V₃Pd electrode on amorphous Al₂O₃, with 7 O/nm² at the interface by ML-r2SCAN (remark: a learned potential made the glass; this method failed a lab check) → effective work function 4.64 eV
Ga2SiO5 in I213 by ML-r2SCAN → average lattice thermal conductivity κ_L at room temperature without isotope scattering (Boltzmann transport equation, r2SCAN) 4.8 W/(m K)
InGaP₂(001) covered by V₃Ir by ML-r2SCAN → interfacial energy per unit area (γ_int) 0.70 J m⁻²
Sr₃Y₆Sc₄Cu₄₈Ag in R3̄m by ML-r2SCAN → modulus of elasticity in shear 37.8 GPa
Al(100)/WSSe monolayer (S side down) junction by ML-r²SCAN+rVV10 → work of separation without relaxation 0.39 J m⁻²
Hg₀.₀₆₂₅Cd₀.₉₃₇₅Se/CdS heterojunction on a (110) AlP₀.₂₅Sb₀.₇₅ substrate by ML-HSE06 + SOC (remark: this method failed a lab check) → valence-band offset (Hg₀.₀₆₂₅Cd₀.₉₃₇₅Se minus CdS) 0.62 eV
LaY₂B₅Pt₄Rh₆ in Cm by ML-r²SCAN, quasi-harmonic to first order → average linear CTE at room temperature (r2SCAN) 8.2 ppm/°C
Ca₅Be₃Ge₅N₁₂ in P1 by ML-HSE06 → ε(0) 15.1
AlSb/Al0.25Ga0.75Sb on AlAs0.125Sb0.875(110) by ML-HSE06 + SOC (remark: this method failed a lab check) → valence-band offset (AlSb minus Al₀.₂₅Ga₀.₇₅Sb) -0.32 eV
NaPO₃ in P1̄, Cl incorporated on the O sublattice (ClO), in the growth that favours it most by ML-r²SCAN with HSE06 band edges (remark: further charges may be stable) → formation energy with the Fermi level at midgap 1.80 eV
crystalline Mo₃ZrC₄ electrode on amorphous Al₂O₃, with 7 O/nm² at the interface by ML-r2SCAN (remark: a learned potential made the glass) → ideal work of separation with unrelaxed surfaces 1.97 J m⁻²
Mn₂Ni₃Ge₂(112) slab in P4̄m2 by ML-r2SCAN → adsorption energy E_ads of H at the r2SCAN level -0.76 eV
bilayer RhNiTe4 by ML-r²SCAN+rVV10 (remark: this method failed a lab check) → separation work 0.743 J m⁻²
WSi₂(001) [I4/mmm] deposited on YSi(111) [Cmcm] by ML-r²SCAN+rVV10 (remark: this method failed a lab check) → interface separation energy 2.71 J m⁻²
amorphous As28Sb25Si6S41 by ML-r²SCAN with HSE06's shift (remark: a learned potential made the glass; this method failed a lab check) → predicted optical gap E_opt from Tauc extrapolation 1.11 eV
La₂MgS₄ in P4₂/ncm by ML-r2SCAN → ε(0) 19.0